{"formula": "MgRu2Ir3", "sg": "Pmn21", "xc": "ML-r2SCAN", "bulk modulus [GPa]": 277}
{"formula": "TiMo₅Si₂", "sg": "P4̄m2", "xc": "ML-r2SCAN", "bulk modulus [GPa]": 244}
{"formula": "Ba₂LuP₂F", "sg": "P2₁2₁2₁", "xc": "ML-r2SCAN+rVV10", "bulk modulus [GPa]": 45.7}
{"formula": "Ge₃Sb₄", "sg": "Imma", "xc": "ML-r2SCAN", "bulk modulus [GPa]": 45.5}